Machine-learning estimates, not calculations

Pm-3m Pd3Sn(111) on P3121 GaAsO4(0001) was studied in estimated r2SCAN+rVV10 (remark: this method failed a lab check: work of separation), where its ideal work of separation equals 1.3 J/m².
Hf2Ge (112) (I4/mcm)/TiO2 (101) (P42/mnm) was studied in estimated r2SCAN+rVV10 (remark: this method failed a lab check: work of separation), where its ideal work of separation equals 2.7 J/m².
Im-3m Fe(111) on Pnma PtSi(100) was studied in estimated r2SCAN+rVV10, where its ideal work of separation equals 4.3 J/m².
Ca(111) on La-ended La2SiO5(010) (X1 oxyorthosilicate structure) was studied in estimated r2SCAN+rVV10 (remark: this method failed a lab check: a work of adhesion's change between two substrates), where its ideal work of separation equals 0.9 J/m².
TiC (100) (Fm-3m)/HfH2 (112) (I4/mmm) was studied in estimated r2SCAN+rVV10, where its ideal work of separation equals 2.5 J/m².
Within estimated r2SCAN+rVV10, Pmmn RuB2(110) on Fm-3m Pt(100) is found to have an ideal work of separation of 4.6 J/m².
α-MoB-structured MoB (112) with a Zr (0001) overlayer was studied in estimated r2SCAN+rVV10 (remark: this method has passed no lab check, and failed one on pairs that react), where its ideal work of separation equals 4.4 J/m².
Within estimated r2SCAN+rVV10, Ti3Se4 (10-10) (P63/m)/InSe (0001) (R3m) (remark: this method failed a lab check: work of separation) is found to have an ideal work of separation of 0.6 J/m².
Within estimated r2SCAN+rVV10, BaTe2 (101) (I4/mcm)/GdNbO4 (110) (C2/c) is found to have an ideal work of separation of 0.7 J/m².
Within estimated r2SCAN+rVV10, Nb5Ge3 (110) (I4/mcm)/ZrO2 (110) (Fm-3m) (remark: this method failed a lab check: work of separation) is found to have an ideal work of separation of 2.3 J/m².
Within estimated r2SCAN+rVV10, P63/mmc Li3P(10-10) on R-3m Sb2Te2Se(0001) is found to have an ideal work of separation of 0.4 J/m².
Within estimated r2SCAN+rVV10, Ta3B2 (100) (P4/mbm)/Au (110) (Fm-3m) is found to have an ideal work of separation of 3.9 J/m².
Fm-3m Pt(110) on Pnna BiTaO4(010) was studied in estimated r2SCAN+rVV10 (remark: this method failed a lab check: work of separation), where its ideal work of separation equals 1.2 J/m².
P42/mnm IrO2(101) on Fd-3m HfMo2(110) was studied in estimated r2SCAN+rVV10, where its ideal work of separation equals 5.1 J/m².
Within estimated r2SCAN+rVV10, Ru (0001) (P63/mmc)/LaRu2 (100) (Fd-3m) is found to have an ideal work of separation of 3.9 J/m².
Within estimated r2SCAN+rVV10, CaH2 (001) (Pnma)/InN (10-10) (P63mc) is found to have an ideal work of separation of 1.9 J/m².
Within estimated r2SCAN+rVV10, Nd (0001) (P63/mmc)/AlPO4 (0001) (P3121) (remark: this method failed a lab check: work of separation) is found to have an ideal work of separation of 2 J/m².
LaInO3 (100) (Pnma)/PrBr3 (10-10) (P63/m) was studied in estimated r2SCAN+rVV10, where its ideal work of separation equals 0.5 J/m².
Within estimated r2SCAN+rVV10, Nb3Ge (111) (Pm-3n)/HoTl (100) (Pm-3m) is found to have an ideal work of separation of 3.3 J/m².
Pt3Si (10-1) (C2/m)/Bi2GeO5 (100) (Cmc21) was studied in estimated r2SCAN+rVV10 (remark: this method failed a lab check: work of separation), where its ideal work of separation equals 1.8 J/m².
P4/nmm WO3(001) on I4/mmm Sr2TiO4(001) was studied in estimated r2SCAN+rVV10, where its ideal work of separation equals 0.4 J/m².
Within estimated r2SCAN+rVV10, TaMoN (001) (P4/nmm)/B4C (010) (Cm) (remark: this method failed a lab check: work of separation) is found to have an ideal work of separation of 2.1 J/m².
Within estimated r2SCAN+rVV10, Ti6Ge5 (011) (Ibam)/ScPt (110) (Pm-3m) is found to have an ideal work of separation of 2.4 J/m².
TiAl3 (001) (I4/mmm)/NaMgF3 (010) (Pnma) was studied in estimated r2SCAN+rVV10 (remark: this method failed a lab check: work of separation), where its ideal work of separation equals 1 J/m².